All values below are estimates from a machine-learned model of what the named method would give, not calculations or measurements. Some random noise has been added.

In the ML-r²SCAN description of one Ti atom in an interstitial position at the interface that SiGe(110) forms with V3Ge (remark: an idealized interface), the segregation energy (final minus initial energy as the dopant leaves the semiconductor interior for the best interface site) is -2.2 eV.
The short answer is that the ML-r²SCAN segregation energy (energy change on moving the dopant from inside the semiconductor to its most stable interface site) for interstitial Na at the interface between W and SiGe(110) (remark: an idealized interface) is -1.6 eV.
Note on Ca at the Ga position adjacent to Si at the Ga position in CuAu-type As<sub>2</sub>GaIn (atomically ordered alloy): association energy for neutral defects (energy released on pairing) with ML-HSE is 0.8 eV.
Property: binding energy of the added interstitial; system: the complex formed when one Nb atom in an interstitial position joins the dopant-decorated vacancy P2V in Ge (remark: all defects neutral); ML-HSE value: 2.98 eV.
The entry for the W interstitial at the plane of contact between a-ScTaO4 and SiGe(001) (remark: an idealized interface; a learned potential made the glass) records the ML-r²SCAN segregation energy (dopant energy at the best interface site minus that inside the semiconductor) as 0.15 eV.
ML-HSE | a nitrogen–cobalt defect pair (N_As–Co_Al) in zinc-blende aluminium arsenide | complex binding energy (neutral defects, positive = bound) | 0.3 eV
The ML-r²SCAN value of the interfacial segregation energy (energy at the preferred interface site, taking the semiconductor interior as zero) for the Be_Si substitutional defect at the interface that Si(110) forms with Ru (remark: an idealized interface) is -2.6 eV.
The entry for the MoAl5/Si(111) interface with interstitial Ti (remark: an idealized interface) records the ML-r²SCAN segregation energy (dopant energy at the best interface site minus that inside the semiconductor) as -1.2 eV.
For O on Si's site next to interstitial Ag in zinc-blende SiGe (F-43m, an ordered alloy), the pair binding energy for neutral defects (isolated defects minus complex) at the ML-HSE level of theory is 1.9 eV.
Evaluating the complex binding energy (> 0 is attractive) for neutral pair from neutral constituents for Bi on O's site next to Bi on O's site in cubic Sc2O3 (Ia-3) with ML-HSE gives about 0.49 eV.
What does ML-HSE give for the incremental binding energy (separate cluster and interstitial minus the combined complex, all neutral) of a cluster of two N substituted next to a vacancy in α-Ge after capturing interstitial Cu? 2.6 eV.
At the ML-HSE level, the binding energy (positive if they attract) (between neutral defects) for substitutional F on the O site paired with substitutional Ge on the Hf site (FO–GeHf) in ordered Hf0.5Zr0.5O2 (Pc, No. 7, ordered alloy) is 0.66 eV.
ML-r²SCAN puts the relaxed film-substrate work of separation for a layer of TiN(001) on a substrate of fluorite-structured CaF2(110) with 3.6 atoms of Mn per square nanometre sandwiched between them (remark: not checked against measurements) at about 0.57 J m-2.
With the ML-HSE functional, the stepwise interstitial binding energy for one vanadium atom in an interstitial position held at a vacant site bordered by one Al in substitutional positions in diamond-cubic Ge (remark: all defects neutral) works out to 2.8 eV.
Checked the ML-HSE complex binding energy for neutral defects (> 0 is attractive) for Sb on Ce's site next to interstitial C in ceria (CeO2) (Fm-3m) and got 3.72 eV.
